Estimated by a model fitted to DFT

| compound | system | theory | binding energy (positive if they attract) (Si_O(+1) + W_Hf(+1) → Si_O–W_Hf(+2)) [eV] |
|---|---|---|---|
| baddeleyite-type HfO2 | Si-W pair (Si(O)–W(Hf)) | estimated HSE06 hybrid DFT | 1.64 |